Surrogate-model predictions

crystal, case, theory, remark, result
monoclinic HfO2, substitutional arsenic on the hafnium sublattice paired with a fluorine interstitial, ML-HSE06, shallow levels aren't counted, depth of the +1/0 level below the CBM 4.73 eV
wurtzite AlN, "nearest-neighbor pair of an extra, interstitial nickel atom and zirconium in place of one aluminum atom", ML-HSE06, shallow levels aren't counted, transition level below conduction band (+3/+2) 5.17 eV
sapphire (Al2O3), nearest-neighbor pair of a Sn atom occupying an Al site and Mo in place of one Al atom, ML-estimated HSE06, shallow levels aren't counted, CBM-referenced depth of ε(+3/+2) 5.93 eV
monoclinic Ga2O3, Zn-on-Ga substitution immediately neighbouring one F atom in an interstitial position, ML-HSE06, shallow levels aren't counted, charge transition level (0/-1) below the conduction band minimum 2.85 eV
α-quartz SiO2, Be atom occupying a Si site next to a vacant O site, ML-HSE06, shallow levels aren't counted, depth of the +2/+1 level below the CBM 7.39 eV
c-Si, nickel atom at an interstitial site beside a carbon interstitial, estimated HSE06, shallow levels aren't counted, E_C − ε(0/-1) 0.16 eV
cubic AlAs, P at the As position adjacent to the vanadium interstitial, surrogate HSE06, shallow levels aren't counted, (+1/0) defect level below the bottom of the conduction band 0.38 eV
"crystalline InGaZnO4, with Ga and Zn ordered in rows", one Be atom in place of a host In atom and Zn substituting for Ga on neighbouring sites, ML-predicted HSE06, shallow levels aren't counted, transition level below conduction band (-1/-2) 1.73 eV